Estimates, from a fitted model

Columns: ML-estimated high-frequency dielectric constant; ML-estimated point of fusion [kelvin]; ML-estimated atomic volume [Å³]
CuRbF3 2.64 1055 14.40
Ge2Cr2Te4S 17.0 1005 24.2
monoclinic Sm5F11 (P21/m) 2.99 1448 15.23
As4Si3 11.8 1142 22.0
Ga2TaHo5O13 3.88 2197 12.77
MgMn2F6 2.01 1334 12.41
Al0.56In0.0288C0.0012Ga0.41N 4.52 2212 11.01
ordered BeSi0.5Ge0.5As2 10.0 1520 19.12
Al0.28Ga0.72N 4.78 2261 11.17
Ca2BaSb2 7.2 1675 38.0
Y4N2O3 (C2/m) 4.72 2151 15.05
NP 5.6 907 13.00
PbTe0.98I0.02 31.5 1191 33.3
Rb4Ge2Bi4PbO13 3.97 1060 18.58
CaMg2P2O8 2.46 1588 12.43
Al0.77In0.23N 4.56 2297 11.43